ML estimates for real and hypothetical materials

| Crystal | Method | Remark | Electron injection barrier [eV] |
|---|---|---|---|
| PdCoO2(0001) (R-3m) on Cu2ZnGeS4(001) (I-42m) | ML-r2SCAN+rVV10 with HSE06 band edges | this method failed a lab check | 0.62 |